1. P-43m Cu3TaS4(110) on P21/c Ba2TiO4(10-1): ML-r2SCAN+rVV10 with HSE06 band edges valence band offset E$_{v}$(Cu$_{3}$TaS$_{4}$) − E$_{v}$(Ba$_{2}$TiO$_{4}$) 1.89 eV
2. Sc5Si3 on 6H-SiC(000-1): ML-r2SCAN with HSE06 band edges (remark: this method failed a lab check) electron injection barrier 0.94 eV
3. Ni$_{2}$Pt$_{4}$SrZn (103) surface (Immm): ML-RPBE *CO adsorption energy ΔE from RPBE -1.71 eV
4. scheelite-type HfGeO$_{4}$(001) with a cubic Si(110) overlayer: ML-r2SCAN+rVV10 with HSE06 band edges valence band offset E$_{v}$(Si) − E$_{v}$(HfGeO$_{4}$) 4.27 eV